Estimates for ideal, clean interfaces

1. Cmcm VB(010) on Ima2 Sr2In2O5(100): estimated r2SCAN+rVV10 (remark: this method failed a lab check: work of separation) work of separation 3 J/m²
2. palladium diarsenide (111) [Pa-3]/sodium phosphide (10-10) [P6_3/mmc] stack: estimated r2SCAN+rVV10 (remark: this method failed a lab check: work of separation) work of separation 1.1 J/m²